monoclinic Be1 Li1 Mg1 Sc1 Se5 Zn1 (010) surface (Pc, No. 7); ML-r2SCAN meta-GGA; surface energy σ 0.5 J m-2